Estimated by a model fitted to DFT

ZnO(11-20) with a CaP(10-10) overlayer by surrogate r2SCAN+rVV10 => interface separation energy 1.74 J/m2
P4/mmm FeNi(101) on F-43m AlSb(111)A by surrogate r2SCAN+rVV10 (remark: this method failed a lab check: work of separation) => interface separation energy 2.09 J/m2
Fdd2 Ba3P4(010) on P-3m1 ZrS2(0001) by surrogate r2SCAN+rVV10 => interface separation energy 0.66 J/m2
P21/m Ta2Se3(10-1) on Pca21 HfO2(100) by surrogate r2SCAN+rVV10 (remark: this method failed a lab check: work of separation) => interface separation energy 0.37 J/m2
Ho(10-11) with a Fe3Si(111) overlayer by surrogate r2SCAN+rVV10 => interface separation energy 3.55 J/m2
LiAlSi(110) with a SrCuAs(10-10) overlayer by surrogate r2SCAN+rVV10 => interface separation energy 1.21 J/m2
P4/mmm NbRu(101) on Fm-3m Pt(110) by surrogate r2SCAN+rVV10 => interface separation energy 5.27 J/m2
P4/mbm Hf3Si2(100) on Pbcn W2C(010) by surrogate r2SCAN+rVV10 => interface separation energy 4.7 J/m2
cubic CdSe(100) with an AgCl(100) overlayer by surrogate r2SCAN+rVV10 => interface separation energy 0.58 J/m2
tetragonal GeO2(100) with a ThCl4(101) overlayer by surrogate r2SCAN+rVV10 => interface separation energy 0.25 J/m2
Cs2GeF6(111) with a Fe3Si(111) overlayer by surrogate r2SCAN+rVV10 (remark: this method failed a lab check: work of separation) => interface separation energy 0.46 J/m2
Pd2Si(10-10) with a CuTe(001) overlayer by surrogate r2SCAN+rVV10 => interface separation energy 0.94 J/m2